Surrogate-model predictions

formula; symmetry; system; theory; remark; result
MoS2; P63/mmc; H migration by the interstitial mechanism, bulk 2H, charge -1; ML-r2SCAN meta-GGA; -; migration barrier 0.77 eV
quartz (O2Si); P3_221; Al_Si-Li_Si; surrogate HSE06 hybrid DFT; -; binding energy ((Al_Si–Li_Si)⁺ from Al_Si⁰ + Li_Si⁺, positive if bound) 1.81 eV
cubic boron nitride; -; substitutional zinc impurity at the boron site neighboring sodium in an interstitial position; ML-estimated HSE06 hybrid DFT; -; binding energy (E_F at the CBM, positive if bound) 1.04 eV
zincblende GaSb; -; I_Sb-Y_Ga; ML-predicted HSE06 hybrid DFT; -; binding energy ((I_Sb–Y_Ga)⁰ from I_Sb⁰ + Y_Ga⁰, positive if bound) 0.47 eV
wurtzite AlN; -; As_N-Na_i; ML-estimated HSE06 hybrid DFT; -; binding energy ((As_N–Na_i)⁻ from As_N⁰ + Na_i⁻, positive if bound) 0.79 eV
alpha-Al2O3; R-3c; F on O's site next to interstitial Cl; ML-estimated HSE06 hybrid DFT; -; binding energy ((F_O–Cl_i)³⁺ from F_O⁺ + Cl_i²⁺, positive if bound) -0.37 eV
4H-SiC; P63mc; Se on C's site next to Te on Si's site; estimated HSE06 hybrid DFT; shallow levels aren't counted; (+/0) defect level above the top of the valence band 2.56 eV
m-HfO2; -; Ba_Hf-V_Hf; ML-estimated HSE06 hybrid DFT; shallow levels aren't counted; (0/2−) defect level above the top of the valence band 1.79 eV